Please note that all values here are machine-learned estimates of the indicated method's results, not actual calculations or measurements. Some random noise has been added.

At the ML-predicted r2SCAN level, the segregation energy per dopant atom for P on the Si sublattice at the boundary between Si(110) and a film of CuS2 (relaxed from COD 9000742) (remark: an idealized interface) is -0.4 eV.
For La at a site normally held by Zr next to interstitial Sc in zircon, ZrSiO4, the ML-predicted HSE06 binding energy (separated minus paired, all defects neutral) is 6.2 eV.
If you need the relaxed interfacial work of separation for Zn(0001) on TaB(111) (CrB structure) with a sheet density of 1.1e15 Cl atoms per cm² trapped beneath the film (remark: this method has passed no lab check, and failed one on pairs that react), ML-predicted r2SCAN+rVV10 gives 0.6 J/m².
The predicted association energy (energy released on pairing, with all species neutral) for the first-neighbour pair formed by W on a host lattice site and an extra Ti atom between lattice sites in silicon, using ML-predicted HSE06, is 1.8 eV.
Modelling a single Ru interstitial attached to the dopant-decorated vacancy Ga3V in silicon (remark: all defects neutral) with ML-predicted HSE06, one finds that the binding energy of the added interstitial is about 1.92 eV.
For As on the Ge sublattice placed at the amorphous SiO2-on-Ge(001) interface (remark: an idealized interface; a learned potential made the glass), ML-predicted r2SCAN gives the minimum segregation energy (interface minus semiconductor interior, at the most favourable site) as -1.1 eV.
Our ML-predicted r2SCAN estimate of the relaxed work of adhesion for an overlayer of Ni(001) on β-gallia-type Ga2O3(010) with 7.3 atoms/nm² of F at the buried interface (remark: not checked against measurements) is 1.1 J/m².
Density functional theory with ML-predicted r2SCAN puts the relaxed interfacial work of separation for the TiN(001)/HfO2(100) (polar orthorhombic hafnia structure) interface after the addition of 4.7 C atoms per square nanometre (remark: not checked against measurements) at 1.2 J/m2.
The ML-predicted HSE06 result for the pair binding strength (energy by which the neutral pair lies below its separate neutral constituents) of a complex of H at an interstitial site and Sb occupying one Ga site at nearest-neighbour separation in GaP (F-43m) is 0.7 eV.
Question: For a single Na interstitial sitting between the LaSe film and the Si(111) surface (remark: an idealized interface), what is the solute segregation energy (energy with the dopant at its preferred interface site less that with it in the semiconductor) in ML-predicted r2SCAN? Answer: -2.60 eV.
The defect-defect binding energy obtained with ML-predicted HSE06 for substitutional F on the Te site directly beside Sb occupying one Te site in CdTe (remark: all defects neutral) is 1.4 eV.
The defect-pair binding energy for one Cr atom adsorbed on the sheet adjacent to an added Zr atom on top of the layer in monolayer MoSe2 (remark: all defects neutral), according to ML-predicted HSE06, is about 0.49 eV.
With exchange and correlation described by ML-predicted HSE06, the cumulative binding energy for a dopant-vacancy complex of composition MgB2V in silicon (remark: all defects neutral) is 3.10 eV.
The value we adopt for the ML-predicted r2SCAN+rVV10 work of separation of an overlayer of CoAl(110) on TiSi2(001) (C54 structure) with N impurities at 1.3e15 cm⁻² at the buried interface (remark: this method has passed no lab check, and failed one on pairs that react) is 1.69 J/m².
